At the ML-r²SCAN+rVV10 level, Ba6Zn2O [P21/c] shows an energy of formation of -0.7 eV/atom.
At the ML-r²SCAN+rVV10 level, HgGaSbTe [Pmm2, orthorhombic] shows an energy of formation of -0.1 eV/atom.